Approximate values from a learned model for known or invented materials (not simulated directly)

amorphous LaSiOxNy (La:Si = 72:28, O:N = 88:12) was studied in an ML model of a learned potential, where its density equals 5.46 g/cm³. Within ML-r²SCAN+rVV10 with HSE06 band edges, the MgPd(110)/Ca2Ge(100) contact (remark: this method failed a lab check) is found to have an electron barrier of 0.45 eV. Within ML-r2SCAN, BaAsO3F (P21/c) (remark: without LO-TO splitting) is found to have a top optical phonon of 904 cm-1. A (0001)-oriented surface of hexagonal InLa2N (P6_3/mmc) was studied in an ML model of the study of adsorption in HSE06+D4 (starting from r²SCAN's structures), where its adsorption energy of H by HSE06+D4 equals -1.28 eV. The (10-10) surface of Hf6FeIn2 (P-6) was studied in ML-r2SCAN, where its surface energy equals 1.62 J/m2. triclinic GaGePSe (P1) was studied in ML-r²SCAN+rVV10, where its hole mass equals 0.44 m_e. Within ML-HSE06, Sb4NiSi2 (Cmmm) is found to have a predicted band gap of 0.00 eV. Ga as a dilute alloying solute in beta-W was studied in ML-r2SCAN, where its heat of solution from its element equals 0.50 eV.